Si0.57Ta0.22Al0.21OxNy glass (N/(N+O) = 0.09) by ML-DFT (r2SCAN) (remark: a learned potential made the glass) -> predicted bandgap with tail states 3.12 eV
SrLa3InGe (Immm), (100) surface by ML-DFT (r2SCAN) -> surface formation energy 0.72 J m⁻²
Zn11Fe3Sb2 (zinc iron antimonide) (Pm-3n) by ML-DFT (r2SCAN) -> enthalpy of formation 0.06 eV per atom
orthorhombic YF3(010) covered by rhombohedral MgCN2(11-20) by ML-r2SCAN+rVV10 (remark: this method failed a lab check) -> work of separation W_sep 0.72 J m⁻²
Mn3CuB4 (manganese copper boride) (Pmmm), (001) surface plane by ML-DFT (PBEsol) -> WF 4.54 eV
KTl2F7 (potassium thallium fluoride) (Cmmm) by ML-hybrid DFT (HSE06) -> predicted band gap 3.88 eV
crystalline Ti3AlN4 electrode on amorphous ZrO2 by ML-DFT (r2SCAN) (remark: a learned potential made the glass; this method failed a lab check) -> EWF 3.61 eV
Bi3NTe3 (P21/m), (001) surface by ML-r2SCAN+rVV10 -> valence band maximum below the vacuum level 5.03 eV